Predictions of a model fitted to DFT for materials that may not exist:

[ML-r2SCAN+rVV10] Mg₄Zn₂Te₃Se₃ (space group P2₁/m, No. 11): mean lattice thermal conductivity with one isotope of each element at 300 K by the Boltzmann equation in r2SCAN = 4.5 W/(m K)
[ML-r2SCAN+rVV10 with HSE06 band edges] Nb₃Te(110) (Pm3̄n)/YF₃(010) (Pnma) contact (remark: this method failed a lab check): electron barrier = 2.74 eV
[ML-r2SCAN] glassy Ta2O5-doped SiO2 (4.2 mol% Ta2O5) (remark: a learned potential made the glass): predicted gap with tail states = 4.76 eV
[ML-DD-RSH-CAM] Ga₂TeSe₂ (space group I4₁md, No. 109), Se vacancy defect (Vac_Se) (remark: further charges may be stable): transition level above valence band (0/-1) = 2.00 eV
[ML-r2SCAN+D4] Ti₃V₃Cr₂Ni₂Te₁₅ (space group Pmm2, No. 25): predicted band gap = 0.00 eV
[ML-r2SCAN+rVV10] Zn₀.₇₃Ti₀.₂₇O₁.₂₇ glass (remark: a learned potential made the glass): Young's modulus = 97 GPa
[ML-r2SCAN] Li₇ScCo₂PH₁₃ (space group P4/nmm, No. 129): hole mass = 3.5 m_e
[ML-evGW0] Sr₈Cr₇MoO₃₂ (space group P1, No. 1): predicted band gap = 5.68 eV
[ML-r2SCAN+rVV10 with HSE06 band edges] Bi(0001)/baddeleyite-structured ZrO₂(111): electron barrier = 1.42 eV
[ML-r2SCAN with HSE06 band edges] Nb₂Pd₃Se₈ (space group Pbam, No. 55), W atom occupying a Nb lattice site (W_Nb), growth conditions giving the lowest defect formation energy (remark: further charges may be stable): formation energy with Fermi level in mid gap = 0.20 eV
[ML-r2SCAN] Mg₃PtBi (space group P2₁/m, No. 11): plasma frequency = 3.92 eV
[ML-HSE06] Ca₅TiO₄Br₆ (110) (space group C2/c, No. 15), from the bulk band edges: ionization energy = 7.68 eV
[ML-r2SCAN] Nb₅Ge₂Co (space group I4/mcm, No. 140): plasma frequency = 2.47 eV
[ML-HSE06] C₅H₃BrOS (space group P2₁/c, No. 14): electronic permittivity = 3.30
[ML-r2SCAN] Rb2PbSiS4 (space group I-42m), (100) surface: surface energy = 0.22 J/m2
[ML-r2SCAN] MnPd₄Pt₄ (space group I4/mmm, No. 139): phonon-limited resistivity at 300 K = 10.1 μΩ cm